Machine-learning estimates, not calculations

Fm-3m Al(110) on Fm-3m K2PdCl6(110) by estimated r²SCAN+rVV10 (remark: this method failed a lab check: work of separation) => interface separation energy 1.4 J m⁻²
V2MoO8(010) (Cmm2) covered by SrCN2(01-12) (R-3m) by estimated r²SCAN+rVV10 => interface separation energy 1.24 J m⁻²
P6422 TaSi2(0001) on P-6m2 WN(10-12) by estimated r²SCAN+rVV10 => interface separation energy 4.42 J m⁻²
ZrO2(111) (P21/c) covered by Li3N(11-20) (P6/mmm) by estimated r²SCAN+rVV10 => interface separation energy 2.21 J m⁻²
Ni(001) on VSi-ended V3Si(001) (A15 structure) by estimated r²SCAN+rVV10 (remark: this method has passed no lab check, and failed one on pairs that react) => work of interfacial separation per unit area 4.91 J m⁻²
Os(0001) on NiSi(210) (MnP structure) by estimated r²SCAN+rVV10 (remark: this method has passed no lab check, and failed one on pairs that react) => work of interfacial separation per unit area 4.11 J m⁻²
CaMg2N2(10-11) (P-3m1) covered by ZnCN2(110) (I-42d) by estimated r²SCAN+rVV10 => interface separation energy 1 J m⁻²
Te(10-10) (P3121) covered by Ru(10-10) (P63/mmc) by estimated r²SCAN+rVV10 (remark: this method failed a lab check: work of separation) => interface separation energy 2.84 J m⁻²
Tl(0001) coating on BeO(11−20) by estimated r²SCAN+rVV10 (remark: this method failed a lab check: a work of adhesion's change between two substrates) => work of interfacial separation per unit area 0.39 J m⁻²
C2/m TiO(201) on P4/mmm Sr2Nb5O9(001) by estimated r²SCAN+rVV10 => interface separation energy 1.89 J m⁻²
Pd(100) (Fm-3m) covered by YPt3(110) (Pm-3m) by estimated r²SCAN+rVV10 => interface separation energy 3.88 J m⁻²
NaErS2(0001) (R-3m) covered by GaP(110) (F-43m) by estimated r²SCAN+rVV10 => interface separation energy 0.26 J m⁻²
YbPd(111) (Pm-3m) covered by YPt2(111) (Fd-3m) by estimated r²SCAN+rVV10 => interface separation energy 3.06 J m⁻²
PtTe(0001) (R-3m) covered by YB2(10-10) (P6/mmm) by estimated r²SCAN+rVV10 => interface separation energy 2.03 J m⁻²
Mo2N(001) (I41/amd) covered by Ag2F(01-11) (P-3m1) by estimated r²SCAN+rVV10 => interface separation energy 2.37 J m⁻²
Ba2CaWO6(110) (I4/m) covered by ZrIr3(100) (Pm-3m) by estimated r²SCAN+rVV10 (remark: this method failed a lab check: work of separation) => interface separation energy 1.66 J m⁻²
Pb2ZrTiO6(110) (I4mm) [perovskite (100)] covered by Cs2O(10-14) (R-3m) by estimated r²SCAN+rVV10 => interface separation energy 1.96 J m⁻²
Hf5Te4(110) (I4/m) covered by Cd(10-11) (P63/mmc) by estimated r²SCAN+rVV10 => interface separation energy 1.09 J m⁻²
FePt(001) (P4/mmm) covered by ScGe(111) (Cmcm) by estimated r²SCAN+rVV10 => interface separation energy 3.86 J m⁻²
AgYTe2(001) (P-421m) covered by TiB(001) (Pnma) by estimated r²SCAN+rVV10 (remark: this method failed a lab check: work of separation) => interface separation energy 1.75 J m⁻²
Nb(110) on GeO2(110) (rutile structure) by estimated r²SCAN+rVV10 (remark: this method failed a lab check: a work of adhesion's change between two substrates) => work of interfacial separation per unit area 2.41 J m⁻²
Hf(0001) coating on TaC(110) by estimated r²SCAN+rVV10 (remark: this method has passed no lab check, and failed one on pairs that react) => work of interfacial separation per unit area 5.19 J m⁻²
B6O(01-12) (R-3m) covered by HfW2(100) (Fd-3m) by estimated r²SCAN+rVV10 (remark: this method failed a lab check: work of separation) => interface separation energy 4.85 J m⁻²
RuO2(101) (P42/mnm) covered by LaZn5(0001) (P6/mmm) by estimated r²SCAN+rVV10 => interface separation energy 2.73 J m⁻²
PtGe2(101) (Pnnm) covered by Pt(100) (Fm-3m) by estimated r²SCAN+rVV10 => interface separation energy 3.65 J m⁻²
Ti(0001) coating on YVO4(110) by estimated r²SCAN+rVV10 (remark: this method failed a lab check: a work of adhesion's change between two substrates) => work of interfacial separation per unit area 2.44 J m⁻²
Ba2ZnN2(001) (I4/mmm) covered by NbSi2(0001) (P6222) by estimated r²SCAN+rVV10 (remark: this method failed a lab check: work of separation) => interface separation energy 1.6 J m⁻²
HfO2(100) (P42/nmc) covered by Pt2Ge(10-10) (P-62m) by estimated r²SCAN+rVV10 (remark: this method failed a lab check: work of separation) => interface separation energy 1.18 J m⁻²
P6422 TaSi2(10-11) on P-3m1 ZrTe2(0001) by estimated r²SCAN+rVV10 => interface separation energy 0.77 J m⁻²
CaCl2(010) (Pnnm) covered by PtAs2(110) (Pa-3) by estimated r²SCAN+rVV10 => interface separation energy 0.65 J m⁻²
Im-3m Ra(110) on P63/mmc Mg(0001) by estimated r²SCAN+rVV10 => interface separation energy 0.89 J m⁻²
CaZrO3(001) (Pnma) covered by MgAl2O4(110) (Fd-3m) by estimated r²SCAN+rVV10 => interface separation energy 2.51 J m⁻²